- Sr₃Ga₃Cu₂Ge₄ (strontium gallium copper germanide) (P3̄m1): ML-r2SCAN meta-GGA bulk modulus B 60 GPa
- Rb₃CoO₂ (rubidium cobalt oxide) (Pnma): ML-r2SCAN meta-GGA ΔE_f -1.15 eV/atom